Estimates, from a fitted model

# ML-estimated κ_L [W/mK]; ML-estimated Debye temperature θ_D [K]
NaHoSe2 is 2.94 250
LaAl₄ is 4.88 400
BaFe2S4 is 2.04 230
RuN3 is 26.7 470
ZnRb₂GeTe₄ is 0.60 150
EuMn2Bi2 is 2.85 170
Cu₀.₀₀₉₆Ag₀.₀₀₀₄Bi₂TeSe₂ is 0.81 170
SrCu1.99Au0.01Sb2 is 1.73 230
Sr₂TiSe₂S₂ is 1.18 250
Ga₆S₆.₃Se₀.₇ is 7.8 280
Ba₅In₂Sb₆ is 0.72 180
Al3Ag3Sn2S10 is 1.58 250
V3Sb2SeI7 is 1.01 140
Cs₉Ge₃N₇ is 1.13 140
SbSe is 0.68 190
GeBi₃SbSe₇ is 0.61 180
SmMn₄As₁₂ (Im-3) is 2.59 340
Ca₀.₉₈Fe₄Sb₉.₆₆₄Bi₂.₄₁₆ is 1.19 260
MgAgAs₀.₆P₀.₄ is 1.33 280
Lu₂TeI is 3.00 160
Sc6MgGe2O14 is 4.49 610
Cs3CeSb2 is 0.53 110
Ca5In2Bi6 (Pbam) is 0.89 160
BaAg2Te2 is 0.498 150
AlGa₂Sb₃ is 19.7 280
TiSeO is 3.83 300
Ca₀.₉₄Sn₀.₀₅Fe₃.₉₅Sb₁₂.₀₇ is 1.57 290
InAsTe3 is 0.464 160
ZrSeTe is 2.96 200
Pt₀.₉₉Rh₀.₀₁As₂ is 19.0 370
ZrAuSn (F-43m) is 4.45 260
Ti3Ge is 9.3 380